Compound, Space group, Theory, Static dielectric constant
SrYW2O8, "I-4, #82", ML-r²SCAN+U and HSE06, 14.6
MgFeLaO4, "P4_122, #91", ML-r²SCAN+U and HSE06, 21.4
Ca3Bi2O6, "P-1, #2", ML-DFT (r2SCAN), 14.5
NaAlTe2, "I-42d, #122", ML-r²SCAN+rVV10, 8.3
Mg6HfS8, "Fm-3m, #225", ML-DFT (r2SCAN), 14.9
AgTaO3, R3c, ML-hybrid DFT (HSE06), 68
Mg2Bi2ZnTi3O12, "Cm, #8", ML-DFT (r2SCAN), 38.7
Zr2P2S, "P6_3/mmc, #194", ML-r²SCANh, 26.6